Estimated by a model fitted to DFT

At the ML-HSE06 level, a S atom occupying an O site beside Mg in place of one Ge atom in quartz-type GeO2 shows a binding energy, neutral complex from neutral partners of 2.74 eV.

According to ML-predicted HSE06, the As_O-C_Sr pair in tetragonal SrTiO3 has a binding energy for As_O(-1) + C_Sr(+2) → As_O–C_Sr(+1) of 1.92 eV.

According to estimated HSE06, Ag on Ga's site next to Ge on Ga's site in zinc-blende GaP has a binding energy (positive if they attract) (between neutral defects) of 2.38 eV.

At the ML-predicted HSE06 level, a nearest-neighbor pair of tellurium at an oxygen site and strontium at a hafnium site in monoclinic HfO2 shows a binding energy of the complex formed via Sr_Hf(-2) + Te_O(0) → Sr_Hf–Te_O(-2) of 0.74 eV.

At the surrogate HSE06 level, a single Zn atom replacing Al directly beside Mn on the Al sublattice in α-Al2O3 shows a neutral complex dissociation energy of 1.85 eV.

At the ML-estimated HSE06 level, the Ni_i defect next to the Pt_Si substitutional defect in diamond cubic Si [Fd-3m] shows a binding energy (positive if they attract) (Pt_Si(-1) + Ni_i(0) → Pt_Si–Ni_i(-1)) of 0.55 eV.

At the ML-predicted HSE06 level, the Cu interstitial adjacent to an extra F atom between lattice sites in wurtzite BeO [P63mc] shows a pair binding energy at total charge -4 of 0.29 eV.

At the surrogate HSE06 level, an Y atom occupying a Si site paired with an Y atom occupying a Si site in alpha-quartz SiO2 shows a charge-conserving binding energy for Y_Si(0) + Y_Si(0) → Y_Si–Y_Si(0) of 1.27 eV.

At the surrogate HSE06 level, the Sc_In-Se_P complex in ZB InP shows a binding energy of the neutral pair of 0.07 eV.

At the ML-estimated HSE06 level, a complex of Ga replacing a Si atom and a Si_i interstitial in 4H-SiC shows a complex binding energy for total charge +1 of 1.4 eV.

According to ML-estimated HSE06, a single Al atom replacing Ga and the Re-on-Ga substitution on neighbouring sites in wurtzite GaN has a defect-pair binding energy for Al_Ga(0) + Re_Ga(0) → Al_Ga–Re_Ga(0) of 0.02 eV.

According to estimated HSE06, a nearest-neighbor pair of substitutional W on the Ge sublattice and Sn at a Ge site in Ge-I has a binding energy at E_F = the valence band's top of 0.13 eV.